Estimated by a model fitted to DFT

B-terminated rhenium diboride-structured ReB₂(0001) with an Ag(111) overlayer / surrogate r2SCAN+rVV10 (remark: this method has passed no lab check, and failed one on pairs that react) / work of separation 1.7 J m⁻²
Pm-3m LaSn3(100) on P63mc MgTe(10-10) / surrogate r2SCAN+rVV10 (remark: this method failed a lab check: work of separation) / work of separation 0.7 J m⁻²
FePd(101)/Te₂O₅(100) interface / surrogate r2SCAN+rVV10 (remark: this method failed a lab check: work of separation) / work of separation 2.8 J m⁻²
bcc W(110)/MgSiN₂(010) interface / surrogate r2SCAN+rVV10 (remark: this method failed a lab check: work of separation) / work of separation 2.6 J m⁻²
Zr(0001) on WSi2(110) (molybdenum disilicide structure) / surrogate r2SCAN+rVV10 (remark: this method has passed no lab check, and failed one on pairs that react) / work of separation 4.2 J m⁻²
Ta-terminated ε-Fe2N-structured Ta₂N(101̄1) with a W(110) overlayer / surrogate r2SCAN+rVV10 (remark: this method has passed no lab check, and failed one on pairs that react) / work of separation 5.1 J m⁻²
Ir₃Si₄(100)/monoclinic Al₂O₃(100) interface / surrogate r2SCAN+rVV10 (remark: this method failed a lab check: work of separation) / work of separation 0.5 J m⁻²
La(001) on Y-ended YB2(11−21) (aluminium diboride structure) / surrogate r2SCAN+rVV10 (remark: this method has passed no lab check, and failed one on pairs that react) / work of separation 1.7 J m⁻²
Fddd TiSi2(111) on Imma BaAg2(011) / surrogate r2SCAN+rVV10 / work of separation 1.5 J m⁻²
FePt(001)/WSi₂(001) interface / surrogate r2SCAN+rVV10 / work of separation 4.4 J m⁻²
SrAg₅(0001)/TaS₂(0001) interface / surrogate r2SCAN+rVV10 / work of separation 1.8 J m⁻²
MoC(101̄0)/KrF₂(101) interface / surrogate r2SCAN+rVV10 (remark: this method failed a lab check: work of separation) / work of separation 2.3 J m⁻²
CaTi₂O₄(001)/LaPb₃(110) interface / surrogate r2SCAN+rVV10 / work of separation 1.3 J m⁻²
P63/mmc Lu(10-10) on P63/mmc Zr2InN(0001) / surrogate r2SCAN+rVV10 / work of separation 3 J m⁻²
P-3m1 Tm2O2S(0001) on Fm-3m Rb2Se(111) / surrogate r2SCAN+rVV10 / work of separation 0.3 J m⁻²
Pm-3m NdHg(100) on P-3m1 Tm2O2S(01-11) / surrogate r2SCAN+rVV10 (remark: this method failed a lab check: work of separation) / work of separation 2.2 J m⁻²